README: all listed values are machine-learned estimates of what the stated method would give and should not be cited as calculations or measurements. Some random noise has been added.

For a vacant site bordered by one As and one Al in substitutional positions in germanium (remark: all defects neutral), the ML-HSE06 overall binding energy is 2.6 eV.
For a complex of Ti at a site normally held by Ge and an extra Al atom between lattice sites at nearest-neighbour separation in Ge (Fd-3m), we find the ML-HSE06 neutral-pair binding energy (positive when the pair is more stable than its separate neutral parts) to be 1.1 eV.
We consider a pair of adjacent defects in SiGe (F-43m) comprising Ag substituting for Si and one B atom in place of a host Ge atom, for which the ML-HSE06 association energy (energy released on pairing, with all species neutral) is 0.48 eV.
Within the ML-HSE06 approximation, the cumulative binding energy for a vacancy decorated with one Te and two Al on adjacent substitutional sites in Si (remark: all defects neutral) takes the value about 5.6 eV.
Within the ML-HSE06 approximation, the interstitial-to-cluster binding energy for interstitial Ti added to a vacant site bordered by one C in substitutional positions in germanium (remark: all defects neutral) takes the value 4.7 eV.
The defect binding energy (pair and separate parts all uncharged, positive means bound) that ML-HSE06 assigns to a pair of adjacent defects in silicon comprising a substitutional Ca atom and the Na-on-Si substitution is about 2.4 eV.
For the first-neighbour pair formed by an interstitial vanadium atom and the Ta_i defect in SiGe, the neutral-pair binding energy at the ML-HSE06 level of theory is 1.2 eV.
If ML-HSE06 is used for the complex formed when Co at an interstitial site joins a cluster of four P substituted next to a vacancy in germanium, the resulting interstitial trapping energy (energy before capture minus energy after, neutral charge states throughout) is about 3.8 eV.
The ML-HSE06 data give the neutral-state binding energy for the nearest-neighbour configuration of the Nb interstitial and the Li_i defect in SiGe (F-43m) as 0.7 eV.
At the ML-HSE06 level, the binding energy (drop in energy from two distant neutral defects to one neutral pair) for a complex of a single H interstitial and a single H interstitial at nearest-neighbour separation in SiGe, ordered as zinc blende (the real alloy is random) is 2.50 eV.
The entry for a complex of an interstitial Ti atom and the Ni_i defect at nearest-neighbour separation in Ge (remark: all defects neutral) records the ML-HSE06 defect-pair binding energy as about 1.13 eV.
If you need the defect binding energy (pair and separate parts all uncharged, positive means bound) for a single Y atom replacing Ge as a nearest neighbour of Zn substituting for Ge in SiGe, ordered as zinc blende (the real alloy is random), ML-HSE06 gives 1.2 eV.
For the incremental interstitial binding energy of an extra Zn atom between lattice sites held at a single B4V defect in silicon (remark: all defects neutral), ML-HSE06 yields 3.9 eV.
